Machine-learning estimates, not calculations

4H-SiC, Nb(C) diffusing via V(C) with charge 0 / ML-r2SCAN / long-range migration barrier: 4.42 eV